Approximate values from a learned model for real and hypothetical materials.

[ML-HSE06 + SOC] Ga0.25Al0.75P/Ga0.0625Al0.9375As interface, (001) orientation, at the in-plane lattice constant of AlAs0.3125P0.6875 (remark: this method failed a lab check): valence band offset Ev(Al0.75Ga0.25P) − Ev(Al0.9375Ga0.0625As) = -0.5 eV
[ML-HSE06 + SOC] Al0.4375Ga0.5625N/In0.25Al0.125Ga0.625N on Al0.375Ga0.625N(10−10) (remark: this method failed a lab check): valence band offset Ev(Al0.4375Ga0.5625N) − Ev(In0.25Al0.125Ga0.625N) = -0.5 eV
[ML-HSE06 + SOC] In0.1875Ga0.8125As0.625Sb0.375/ZnS0.4375Te0.5625 on InAs(001) (remark: this method failed a lab check): valence band offset Ev(In0.1875Ga0.8125As0.625Sb0.375) − Ev(ZnS0.4375Te0.5625) = 0.6 eV
[ML-HSE06 + SOC] In0.3125Al0.3125Ga0.375N/Mg0.0625Cd0.125Zn0.8125O interface, (0001) orientation, at the in-plane lattice constant of InN (remark: this method failed a lab check): valence band offset Ev(In0.3125Al0.3125Ga0.375N) − Ev(Mg0.0625Cd0.125Zn0.8125O) = 0.1 eV
[ML-HSE06 + SOC] In0.4375Ga0.5625As0.625P0.375/GaAs interface, (110) orientation, at the in-plane lattice constant of GaAs (remark: this method failed a lab check): valence band offset Ev(In0.4375Ga0.5625As0.625P0.375) − Ev(GaAs) = 0.0 eV
[ML-HSE06 + SOC] Ga0.3125Al0.6875Sb/In0.6875Al0.125Ga0.1875As interface, (001) orientation, at the in-plane lattice constant of GaSb (remark: this method failed a lab check): valence band offset Ev(Al0.6875Ga0.3125Sb) − Ev(In0.6875Al0.125Ga0.1875As) = 0.3 eV
[ML-HSE06 + SOC] Ga0.875Al0.125N/Ga0.6875In0.3125N interface, (0001) orientation, at the in-plane lattice constant of Al0.5625Ga0.4375N (remark: this method failed a lab check): valence band offset Ev(Al0.125Ga0.875N) − Ev(In0.3125Ga0.6875N) = -0.5 eV
[ML-HSE06 + SOC] In0.1875Al0.0625Ga0.75Sb/Al0.6875Ga0.3125As0.75Sb0.25 interface, (001) orientation, at the in-plane lattice constant of InP (remark: this method failed a lab check): valence band offset Ev(In0.1875Al0.0625Ga0.75Sb) − Ev(Al0.6875Ga0.3125As0.75Sb0.25) = 0.9 eV
[ML-HSE06 + SOC] GaP0.3125As0.6875/Hg0.125Zn0.875S0.0625Se0.9375 interface, (110) orientation, at the in-plane lattice constant of Ge (remark: this method failed a lab check): valence band offset Ev(GaAs0.6875P0.3125) − Ev(Hg0.125Zn0.875S0.0625Se0.9375) = 0.7 eV
[ML-HSE06 + SOC] In0.125Ga0.875As0.625Sb0.375/InP interface, (001) orientation, at the in-plane lattice constant of GaSb (remark: this method failed a lab check): valence band offset Ev(In0.125Ga0.875As0.625Sb0.375) − Ev(InP) = 0.7 eV
[ML-HSE06 + SOC] Al0.5625Ga0.4375As0.9375Sb0.0625/In0.0625Al0.9375As on InP(001) (remark: this method failed a lab check): valence band offset Ev(Al0.5625Ga0.4375As0.9375Sb0.0625) − Ev(In0.0625Al0.9375As) = 0.3 eV
[ML-HSE06 + SOC] GaAs/InN on GaAs(001) (remark: this method failed a lab check): valence band offset Ev(GaAs) − Ev(InN) = 0.0 eV
[ML-HSE06 + SOC] Ga0.0625Al0.9375Sb/Al0.875In0.125Sb interface, (001) orientation, at the in-plane lattice constant of InP (remark: this method failed a lab check): valence band offset Ev(Al0.9375Ga0.0625Sb) − Ev(In0.125Al0.875Sb) = -0.1 eV
[ML-HSE06 + SOC] InAs0.1875P0.8125/In0.875Al0.125As on In0.5625Ga0.4375Sb(110) (remark: this method failed a lab check): valence band offset Ev(InAs0.1875P0.8125) − Ev(In0.875Al0.125As) = -0.1 eV
[ML-HSE06 + SOC] AlP0.125As0.875/Hg0.1875Mg0.8125S0.75Te0.25 interface, (001) orientation, at the in-plane lattice constant of GaAs0.5625P0.4375 (remark: this method failed a lab check): valence band offset Ev(AlAs0.875P0.125) − Ev(Hg0.1875Mg0.8125S0.75Te0.25) = 0.4 eV
[ML-HSE06 + SOC] Zn0.1875Cd0.5625Mg0.25S0.9375Te0.0625/Hg0.3125Zn0.25Cd0.4375S interface, (001) orientation, at the in-plane lattice constant of ZnTe (remark: this method failed a lab check): valence band offset Ev(Zn0.1875Cd0.5625Mg0.25S0.9375Te0.0625) − Ev(Hg0.3125Zn0.25Cd0.4375S) = -0.1 eV
[ML-HSE06 + SOC] Al0.75Ga0.25As0.5P0.5/AlAs on GaAs(110) (remark: this method failed a lab check): valence band offset Ev(Al0.75Ga0.25As0.5P0.5) − Ev(AlAs) = 0.0 eV
[ML-HSE06 + SOC] Zn0.0625Cd0.9375Te/CdTe on CdTe(001) (remark: this method failed a lab check): valence band offset Ev(Zn0.0625Cd0.9375Te) − Ev(CdTe) = 0.0 eV
[ML-HSE06 + SOC] Hg0.5625Zn0.4375S0.5Se0.5/Ga0.25Al0.75As interface, (001) orientation, at the in-plane lattice constant of ZnS (remark: this method failed a lab check): valence band offset Ev(Hg0.5625Zn0.4375S0.5Se0.5) − Ev(Al0.75Ga0.25As) = -0.3 eV
[ML-HSE06 + SOC] InP0.5As0.5/ZnSe interface, (110) orientation, at the in-plane lattice constant of Ge (remark: this method failed a lab check): valence band offset Ev(InAs0.5P0.5) − Ev(ZnSe) = 1.1 eV
[ML-HSE06 + SOC] MgSe0.6875Te0.3125/Zn0.75Cd0.25Se0.1875Te0.8125 on InP(001) (remark: this method failed a lab check): valence band offset Ev(MgSe0.6875Te0.3125) − Ev(Zn0.75Cd0.25Se0.1875Te0.8125) = -1.0 eV
[ML-HSE06 + SOC] Ga0.75In0.25Sb/Al0.625Ga0.375As0.0625Sb0.9375 interface, (001) orientation, at the in-plane lattice constant of InP (remark: this method failed a lab check): valence band offset Ev(In0.25Ga0.75Sb) − Ev(Al0.625Ga0.375As0.0625Sb0.9375) = 0.4 eV
[ML-HSE06 + SOC] Ga0.6875In0.3125Sb/In0.0625Al0.4375Ga0.5As0.25Sb0.75 interface, (001) orientation, at the in-plane lattice constant of In0.25Al0.75As (remark: this method failed a lab check): valence band offset Ev(In0.3125Ga0.6875Sb) − Ev(In0.0625Al0.4375Ga0.5As0.25Sb0.75) = 0.5 eV
[ML-HSE06 + SOC] AlP0.8125As0.1875/ZnS interface, (110) orientation, at the in-plane lattice constant of AlP (remark: this method failed a lab check): valence band offset Ev(AlAs0.1875P0.8125) − Ev(ZnS) = 0.8 eV
[ML-HSE06 + SOC] In0.8125Ga0.1875As/GaAs on GaAs(001) (remark: this method failed a lab check): valence band offset Ev(In0.8125Ga0.1875As) − Ev(GaAs) = 0.3 eV
[ML-HSE06 + SOC] Ga0.0625Al0.9375P/GaP0.9375As0.0625 interface, (001) orientation, at the in-plane lattice constant of AlAs0.4375P0.5625 (remark: this method failed a lab check): valence band offset Ev(Al0.9375Ga0.0625P) − Ev(GaAs0.0625P0.9375) = -0.6 eV
[ML-HSE06 + SOC] CdTe0.625S0.375/Al0.25In0.75Sb interface, (001) orientation, at the in-plane lattice constant of In0.75Al0.25Sb (remark: this method failed a lab check): valence band offset Ev(CdS0.375Te0.625) − Ev(In0.75Al0.25Sb) = -0.7 eV
[ML-HSE06 + SOC] Zn0.0625Cd0.9375S0.0625Se0.9375/In0.0625Ga0.9375Sb on GaSb(110) (remark: this method failed a lab check): valence band offset Ev(Zn0.0625Cd0.9375S0.0625Se0.9375) − Ev(In0.0625Ga0.9375Sb) = -1.5 eV
[ML-HSE06 + SOC] Ge/Al0.1875Ga0.8125As0.875P0.125 interface, (001) orientation, at the in-plane lattice constant of GaAs (remark: this method failed a lab check): valence band offset Ev(Ge) − Ev(Al0.1875Ga0.8125As0.875P0.125) = 0.7 eV
[ML-HSE06 + SOC] GaSb/Al0.9375In0.0625Sb interface, (001) orientation, at the in-plane lattice constant of In0.0625Ga0.9375Sb (remark: this method failed a lab check): valence band offset Ev(GaSb) − Ev(In0.0625Al0.9375Sb) = 0.4 eV
[ML-HSE06 + SOC] ZnS0.25Se0.6875Te0.0625/In0.1875Ga0.8125As0.3125P0.6875 interface, (110) orientation, at the in-plane lattice constant of GaAs (remark: this method failed a lab check): valence band offset Ev(ZnS0.25Se0.6875Te0.0625) − Ev(In0.1875Ga0.8125As0.3125P0.6875) = -0.6 eV
[ML-HSE06 + SOC] Mg0.5625Hg0.4375Se/GaSb interface, (110) orientation, at the in-plane lattice constant of ZnTe (remark: this method failed a lab check): valence band offset Ev(Hg0.4375Mg0.5625Se) − Ev(GaSb) = -1.6 eV